These notes report only estimates from a machine-learned model of what the named methods would give, not calculations or measurements. Some random noise has been added.

The ML-estimated r2SCAN+rVV10 functional places the relaxed work of separation (cost per unit area of detaching the film, with the impurity on the more favourable face) for Co (0001) on Sr-terminated SrHfO3 (101) (orthorhombic perovskite type) with 5.3e14 nitrogen atoms per square centimetre trapped beneath the film (remark: this method failed a lab check: a work of adhesion's change between two substrates) at 1.3 J m⁻².
The ML-estimated r²SCAN value of the interfacial work of separation (both surfaces relaxed, impurity retained by the one that binds it more strongly) for an overlayer of Sn (100) on Ga-terminated Ti2GaC (0001) (211 MAX type) with 10.3 atoms of sulfur per square nanometre at the buried interface (remark: not checked against measurements) is about 0.5 J m⁻².
At the ML-estimated r²SCAN level, the relaxed work of separation (cost per unit area of detaching the film, with the impurity on the more favourable face) for Sb (0001) on Ta-terminated Ta2N (0001) (ε-Fe2N type) with carbon impurities at 4.1e14 cm⁻² where the two meet (remark: not checked against measurements) is 1.3 J m⁻².
The ML-estimated r²SCAN number for the relaxed separation work of HfO2 (111) (baddeleyite structure) covered first with carbon impurities at 1.4e15 cm⁻² and then with NiAl (110) (remark: not checked against measurements) is about 0.01 J m⁻².
With exchange and correlation described by ML-estimated r²SCAN, the work of separation (relaxed separated slabs minus the joined interface, per unit area, with the impurity on its preferred side) for Zr-terminated ZrB2 (0001) (aluminium diboride type) coated with Cu (111), with fluorine at a coverage of 0.42 ML at the boundary (remark: not checked against measurements) is about 0.4 J m⁻².
The ML-estimated r2SCAN+rVV10 prediction for the impurity-modified work of separation of the interface between Ag (111) and Ta3N5 (110) (pseudobrookite type) containing 6.2 atoms/nm² of aluminum (remark: this method failed its lab check) is 1.6 J m⁻².
We report the ML-estimated r2SCAN+rVV10 work of separation after relaxation for Pb (001) in contact with NiSi (111) (MnP type) across an interface containing boron at a dose of 1.4e15 cm^-2 (remark: this method has passed no lab check, and failed one on pairs that react) as 0.80 J m⁻².
With the ML-estimated r2SCAN+rVV10 functional, the relaxed work of separation for an interface holding 11.3 atoms of phosphorus per square nanometre between Ir (111) and ZrO2 (-111) (baddeleyite structure) (remark: this method failed a lab check: a work of adhesion's change between two substrates) works out to 0.91 J m⁻².
Using ML-estimated r²SCAN, we find that the relaxed work of separation (impurity left on the energetically preferred surface) for a film of NiAl (110) on TaB (111) (CrB type) with 5.7e14 atoms/cm² of sulfur at the interface (remark: not checked against measurements) is about 0.4 J m⁻².
ML-estimated r2SCAN+rVV10 | a film of Ti (0001) on SnO2 (110) (rutile type) with 8.2 atoms/nm² of oxygen at the interface (remark: this method failed a lab check: a work of adhesion's change between two substrates) | work of separation (relaxed separated slabs minus the joined interface, per unit area, with the impurity on its preferred side) | 4.9 J m⁻²
Within the ML-estimated r²SCAN approximation, the interfacial work of separation (both surfaces relaxed, impurity retained by the one that binds it more strongly) for Au (001) deposited over 2/3 ML of sulfur on Ru-terminated RuSi (111) (caesium chloride type) (remark: not checked against measurements) takes the value 0.22 J m⁻².
Density functional theory with ML-estimated r²SCAN puts the work of separation for NiSi (111) (MnP type) coated with Bi (0001), with silicon at 1.43 monolayer coverage at the boundary (remark: not checked against measurements) at about 0.51 J m⁻².
With exchange and correlation described by ML-estimated r2SCAN+rVV10, the work of separation after relaxation for the Cu (111)/Sr-terminated SrZrO3 (101) (orthorhombic perovskite type) boundary decorated with 3.0e14 chromium atoms per square centimetre (remark: this method failed a lab check: a work of adhesion's change between two substrates) is about 0.89 J m⁻².
Evaluating the interfacial work of separation (both surfaces relaxed, impurity retained by the one that binds it more strongly) for the W (110)/Nb2C (0001) (anti-CdI2 type) stack with an amount of chromium equivalent to 1/4 ML between the layers (remark: this method has passed no lab check, and failed one on pairs that react) with ML-estimated r2SCAN+rVV10 gives 4.7 J m⁻².
This section concerns a film of Sr (111) on Ta2C (01-11) (anti-CdI2 type) with 9.3 chlorine atoms per square nanometre at the interface (remark: not checked against measurements), whose separation energy per unit area (after relaxation, impurity kept on the side that minimizes the energy) in ML-estimated r²SCAN is about 0.33 J m⁻².
Density functional theory with ML-estimated r2SCAN+rVV10 puts the relaxed work of separation (impurity left on the energetically preferred surface) for Hf-terminated SrHfO3 (101) (orthorhombic perovskite type) coated with La (001), with carbon impurities at 4.5e14 cm⁻² at the boundary (remark: this method failed a lab check: a work of adhesion's change between two substrates) at 1.29 J m⁻².
When an interface holding 5.2 atoms/nm² of fluorine between Sn (100) and AlF3 (01-12) (rhombohedral trifluoride type) (remark: this method failed a lab check: a work of adhesion's change between two substrates) is treated with ML-estimated r2SCAN+rVV10, the relaxed film-substrate work of separation is 0.9 J m⁻².
